crystal; space group; theory; result
RbAtBr4; C2/c; ML-hybrid DFT (HSE06); estimated band gap with spin-orbit coupling 2.54 eV
AgSnY; P6₃mc; ML-r2SCAN+rVV10; resistivity times mean free path along worst axis 138 ×10⁻¹⁶ Ω m²